Values estimated by a neural network for known or invented materials

CuAlP2Se6 [P-31c], N on Se's site by ML-r2SCAN+rVV10 with HSE06 band edges (remark: further charges may be stable) -> (+1/0) thermodynamic transition level above the valence band edge 0.19 eV